Machine-learning estimates, not calculations

crystal	symmetry	case	functional	result
TiO2	-	Te_O–V_O complex in the +2 charge state, rutile	surrogate r2SCAN	long-range migration barrier 2.11 eV
SiC	-	interstitial P with charge +3, 3C	ML-estimated HSE06	migration barrier 2.5 eV
AlN	-	interstitially diffusing Sb, q = +3, wurtzite	estimated r2SCAN	activation energy for migration 2.14 eV
SiGe	-	interstitial Bi atoms in charge state +1, ordered zinc-blende	surrogate r2SCAN	kinetic barrier to long-range diffusion 1.37 eV
GeO2	P42/mnm	migration of interstitial Mo, rutile, charge +1	surrogate r2SCAN	migration energy 1.59 eV
Cu2O	Pn-3m	interstitial Mn atom in the +3 charge state, cuprite	surrogate r2SCAN	migration energy 0.6 eV
zinc-blende GaP	-	Sb_Ga–V_Ga pair [-1]	surrogate HSE06	migration barrier 2.39 eV
YOF	-	Pt interstitial [0], rhombohedral	ML-r2SCAN	migration enthalpy 1.34 eV
HfO2	-	0 state of Mg(i), monoclinic	estimated HSE06	migration energy 2.22 eV
SnO2	P42/mnm	interstitial nitrogen diffusion, rutile, charge -1	ML-r2SCAN	kinetic barrier to long-range diffusion 1.57 eV
ZrO2	-	Al interstitial in charge state +1, tetragonal	surrogate r2SCAN	rate-limiting migration barrier 1.8 eV